Estimates, from a fitted model

Columns: ML-estimated average atomic volume [Å³ per atom]; ML-estimated hardness [GPa]; ML-estimated formation enthalpy [eV/atom]; ML-estimated volume modulus [gigapascals]; ML-estimated melting point [K]
Sr3CeSbC3S13 [R3m] 23.5 1.9 -1.09 33.6 1056
Na9GdB2Br6O6 19.77 1.3 -2.21 31.8 1048
Cs2NaCeB2O6 16.31 5.0 -2.79 54 1428
RbSrCu3F9 [P-6c2] 14.10 2.9 -2.57 49.5 1138
AlBr5Cu 29.6 1.2 -1.01 11.8 540
BaTbAsO4 16.50 4.3 -2.91 72 1605
MnZr6O6S2N4 13.11 10 -2.63 173 2129
Ba2ScGaSe5 27.9 2.8 -1.80 43.1 1502
Nb2H8C5Cl8Sb5 19.51 1.9 -0.42 14.5 542
CrCuH4Se2O13 11.82 2.6 -1.01 26.9 581
CsSnH3Pt5C6 17.07 4.6 0.06 49.1 1010
C6Se2N3F8 14.35 1.3 -0.72 8.6 332
AlGaBi2 31.6 2.1 -0.04 49.2 705
LiErTi5H3N8O2 [C2/c] 9.95 8 -1.57 142 1521
Sm0.2Nd0.8Fe4Co3O12 10.09 12 -1.84 202 1692
ErFe2Mo2C 14.04 7.5 -0.23 190 1736
Si2H5O3Br2F9 [P21/c] 12.38 1.5 -2.02 18.5 394
B9H9Br2PbN2 12.85 1.8 -0.34 15.8 628
HfHg3Se2F6 18.73 1.4 -2.05 43.0 953
FeH12RuAg5OF7 10.44 1.6 -0.99 39.0 541
H12PdC3.99Os0.01S2Cl2 11.72 1.2 -0.21 11.0 380
CrH4C5N2O7 [P21/c] 12.22 2.6 -0.83 19.4 601
Ca1.8La1.2TiFeO6.76 12.40 7.1 -3.18 142 1934
K4Sn2Pd7 22.4 2.6 -0.35 52 1074